Within ML-r²SCAN, (Ba,Sr)O_x-inserted amorphous SiO2/HfO2 (inserted cations: 75% Ba, 25% Sr) (remark: a learned potential made the glass; this method failed a lab check; the HfO2 is largely crystalline) is found to have a ΔV_th of -1.325 V.
(Po,Sr)O_x-inserted amorphous SiO2/HfO2 (inserted cations: 75% Po, 25% Sr) was studied in ML-r²SCAN (remark: a learned potential made the glass; this method failed a lab check; the HfO2 is largely crystalline), where its ΔV_th equals -0.943 V.
(Pr,Ra)O_x-inserted amorphous SiO2/HfO2 (inserted cations: 50% Pr, 50% Ra) was studied in ML-r²SCAN (remark: a learned potential made the glass; this method failed a lab check; the HfO2 is largely crystalline), where its ΔV_th equals -0.906 V.
(Ga,Nb)O_x-inserted amorphous SiO2/HfO2 (inserted cations: 50% Ga, 50% Nb) was studied in ML-r²SCAN (remark: a learned potential made the glass; this method failed a lab check; the HfO2 is largely crystalline), where its ΔV_th equals 0.001 V.
(Sr,Ti)O_x-inserted amorphous SiO2/HfO2 (inserted cations: 50% Sr, 50% Ti) was studied in ML-r²SCAN (remark: a learned potential made the glass; this method failed a lab check; the HfO2 is largely crystalline), where its ΔV_th equals -0.628 V.
Within ML-r²SCAN, (Y,W)O_x-inserted amorphous SiO2/HfO2 (inserted cations: 75% Y, 25% W) (remark: a learned potential made the glass; this method failed a lab check; the HfO2 is largely crystalline) is found to have a ΔV_th of -0.298 V.
(Lu,La)O_x-inserted amorphous SiO2/HfO2 (inserted cations: 75% Lu, 25% La) was studied in ML-r²SCAN (remark: a learned potential made the glass; this method failed a lab check; the HfO2 is largely crystalline), where its ΔV_th equals -0.348 V.
(Ba,Tc)O_x-inserted amorphous SiO2/HfO2 (inserted cations: 75% Ba, 25% Tc) was studied in ML-r²SCAN (remark: a learned potential made the glass; this method failed a lab check; the HfO2 is largely crystalline), where its ΔV_th equals -1.055 V.
Within ML-r²SCAN, (Ge,Pm)O_x-inserted amorphous SiO2/HfO2 (inserted cations: 75% Ge, 25% Pm) (remark: a learned potential made the glass; this method failed a lab check; the HfO2 is largely crystalline) is found to have a ΔV_th of -0.183 V.
Within ML-r²SCAN, amorphous SiO2/HfO2 with an oxide layer of 50% La and 50% Pm (remark: a learned potential made the glass; this method failed a lab check; the HfO2 is largely crystalline) is found to have a ΔV_th of -0.608 V.
an amorphous SiO2/HfO2 gate stack with 3.6×10¹⁴ cations/cm² in its 50% Tc–50% Be oxide dipole layer was studied in ML-r²SCAN (remark: a learned potential made the glass; this method failed a lab check; the HfO2 is largely crystalline), where its ΔV_th equals -0.074 V.
(Eu,Dy)O_x-inserted amorphous SiO2/HfO2 (inserted cations: 75% Eu, 25% Dy) was studied in ML-r²SCAN (remark: a learned potential made the glass; this method failed a lab check; the HfO2 is largely crystalline), where its ΔV_th equals -0.407 V.
(V,Pm)O_x-inserted amorphous SiO2/HfO2 (inserted cations: 75% V, 25% Pm) was studied in ML-r²SCAN (remark: a learned potential made the glass; this method failed a lab check; the HfO2 is largely crystalline), where its ΔV_th equals -0.276 V.
(Y,Nb)O_x-inserted amorphous SiO2/HfO2 (inserted cations: 50% Y, 50% Nb) was studied in ML-r²SCAN (remark: a learned potential made the glass; this method failed a lab check; the HfO2 is largely crystalline), where its ΔV_th equals -0.200 V.
Within ML-r²SCAN, amorphous SiO2/HfO2 with an oxide layer of 50% Ac and 50% Ga (remark: a learned potential made the glass; this method failed a lab check; the HfO2 is largely crystalline) is found to have a ΔV_th of -0.366 V.
(V,In)O_x-inserted amorphous SiO2/HfO2 (inserted cations: 75% V, 25% In) was studied in ML-r²SCAN (remark: a learned potential made the glass; this method failed a lab check; the HfO2 is largely crystalline), where its ΔV_th equals -0.179 V.
amorphous SiO2/HfO2 with an oxide layer of 50% Be and 50% Ra was studied in ML-r²SCAN (remark: a learned potential made the glass; this method failed a lab check; the HfO2 is largely crystalline), where its ΔV_th equals -0.669 V.
Within ML-r²SCAN, amorphous SiO2/HfO2 with an oxide layer of 75% Te and 25% P (remark: a learned potential made the glass; this method failed a lab check; the HfO2 is largely crystalline) is found to have a ΔV_th of -0.915 V.
(Na,Ho)O_x-inserted amorphous SiO2/HfO2 (inserted cations: 50% Na, 50% Ho) was studied in ML-r²SCAN (remark: a learned potential made the glass; this method failed a lab check; the HfO2 is largely crystalline), where its ΔV_th equals -1.061 V.
amorphous SiO2/HfO2 with a dipole layer of Mo oxide was studied in ML-r²SCAN (remark: a learned potential made the glass; this method failed a lab check; the HfO2 is largely crystalline), where its ΔV_th equals -0.245 V.
Within ML-r²SCAN, amorphous SiO2/HfO2 with an oxide layer of Ra, at 3.6×10¹⁴ cations/cm² (remark: a learned potential made the glass; this method failed a lab check; the HfO2 is largely crystalline) is found to have a ΔV_th of -1.120 V.
(Dy,Ti)O_x-inserted amorphous SiO2/HfO2 (inserted cations: 50% Dy, 50% Ti) was studied in ML-r²SCAN (remark: a learned potential made the glass; this method failed a lab check; the HfO2 is largely crystalline), where its ΔV_th equals -0.193 V.
amorphous SiO2/HfO2 with an oxide layer of 75% Ga and 25% Tc was studied in ML-r²SCAN (remark: a learned potential made the glass; this method failed a lab check; the HfO2 is largely crystalline), where its ΔV_th equals 0.019 V.
Within ML-r²SCAN, (Nd,Hg)O_x-inserted amorphous SiO2/HfO2 (inserted cations: 75% Nd, 25% Hg) (remark: a learned potential made the glass; this method failed a lab check; the HfO2 is largely crystalline) is found to have a ΔV_th of -0.759 V.